Estimates for ideal, clean interfaces

According to ML-r2SCAN+rVV10, MgB4 (001) grown on BiInO3 (100) has a work of separation W_sep of 3.08 J m-2.